Estimates for ideal, clean interfaces

B2 PrCd(111)/orthorhombic FeAl3Si2(110) junction; estimated r²SCAN+rVV10; work of separation per unit area: 2.4 J m-2
cubic perovskite KTaO3(110)/cubic Ba2MgWO6(100) junction; estimated r²SCAN+rVV10; work of separation per unit area: 1.2 J m-2
rock salt-type MgO(001) covered by Pb(001); estimated r²SCAN+rVV10 (remark: this method failed a lab check: a work of adhesion's change between two substrates); interface separation energy: 0.4 J m-2
monoclinic Ni3Sn4(100)/3C-Ag(100) junction; estimated r²SCAN+rVV10; work of separation per unit area: 2 J m-2
Fd-3m HfMo2(100) on Pm-3m Ba3SnO(100); estimated r²SCAN+rVV10; work of separation per unit area: 2.5 J m-2
hexagonal TaB2(0001)/pyrite-type PdAs2(111) junction; estimated r²SCAN+rVV10; work of separation per unit area: 4.1 J m-2
tetragonal WB(112)/cubic TaN(100) junction; estimated r²SCAN+rVV10; work of separation per unit area: 3.6 J m-2
cubic Fe(110)/hexagonal Zr5Al3C(10-11) junction; estimated r²SCAN+rVV10; work of separation per unit area: 3.5 J m-2
P4/mmm BaNb7O9(001) on Pm-3m TiRu(100); estimated r²SCAN+rVV10; work of separation per unit area: 3.9 J m-2
Fm-3m TiC(100) on Cmcm HfGe2(001); estimated r²SCAN+rVV10; work of separation per unit area: 2.3 J m-2
cubic CoGa(110)/CrB-type NiB(010) junction; estimated r²SCAN+rVV10; work of separation per unit area: 3.1 J m-2
Hf(0001) on SrMoO3(110) (cubic perovskite structure); estimated r²SCAN+rVV10 (remark: this method has passed no lab check, and failed one on pairs that react); interface separation energy: 3.4 J m-2
I4/mmm Gd2BiO2(001) on I4/mcm Cr5B3(001); estimated r²SCAN+rVV10; work of separation per unit area: 3.8 J m-2
P4/mbm Ta3B2(100) on P4/mmm TaRu(110); estimated r²SCAN+rVV10; work of separation per unit area: 5.3 J m-2
Fddd TiSi2(001) on Pnnm CrB4(001); estimated r²SCAN+rVV10; work of separation per unit area: 3.7 J m-2
orthorhombic NiGe(011)/cubic ScSb(100) junction; estimated r²SCAN+rVV10; work of separation per unit area: 1.2 J m-2
FeB-type ZrSi(210) covered by Rh(001); estimated r²SCAN+rVV10 (remark: this method has passed no lab check, and failed one on pairs that react); interface separation energy: 5 J m-2
hexagonal LaGa2(0001)/γ-Sr2GeSe4(010) junction; estimated r²SCAN+rVV10 (remark: this method failed a lab check: work of separation); work of separation per unit area: 2.2 J m-2
tetragonal Hf2Si(211)/InSe(0001) [P-6m2] junction; estimated r²SCAN+rVV10 (remark: this method failed a lab check: work of separation); work of separation per unit area: 1.4 J m-2
cubic CoSi(110)/cubic Ni3Ge(110) junction; estimated r²SCAN+rVV10; work of separation per unit area: 4.5 J m-2
cubic BP(110)/rhombohedral Bi2Te3(0001) junction; estimated r²SCAN+rVV10; work of separation per unit area: 0.3 J m-2
cubic RuAl(110)/rhombohedral In6WO12(12-3-1) junction; estimated r²SCAN+rVV10 (remark: this method failed a lab check: work of separation); work of separation per unit area: 2.5 J m-2
Pm-3m YMg(111) on P63/mmc Cd(0001); estimated r²SCAN+rVV10; work of separation per unit area: 1.9 J m-2
tetragonal Fe2B(101)/orthorhombic Hf3AlN(001) junction; estimated r²SCAN+rVV10; work of separation per unit area: 3.9 J m-2
orthorhombic IrGe(101)/orthorhombic Ru4Si3(001) junction; estimated r²SCAN+rVV10; work of separation per unit area: 3.4 J m-2
cubic CoGa(110)/cubic Rb2Se(110) junction; estimated r²SCAN+rVV10 (remark: this method failed a lab check: work of separation); work of separation per unit area: 0.6 J m-2
orthorhombic YSi(010)/cubic HoTe(100) junction; estimated r²SCAN+rVV10; work of separation per unit area: 1.2 J m-2
orthorhombic SrSn(010)/tetragonal Mn3Ga(001) junction; estimated r²SCAN+rVV10; work of separation per unit area: 1.3 J m-2
P42/mnm RuO2(110) on Cmce Ba2PdF6(100); estimated r²SCAN+rVV10 (remark: this method failed a lab check: work of separation); work of separation per unit area: 1.9 J m-2
orthorhombic CuSe2(101)/tetragonal Pt2Si(100) junction; estimated r²SCAN+rVV10; work of separation per unit area: 1.2 J m-2
hexagonal close-packed Os(0001)/hexagonal LiO(0001) junction; estimated r²SCAN+rVV10 (remark: this method failed a lab check: work of separation); work of separation per unit area: 1.1 J m-2
face-centered cubic Au(111)/cubic FeNi3(111) junction; estimated r²SCAN+rVV10; work of separation per unit area: 3.1 J m-2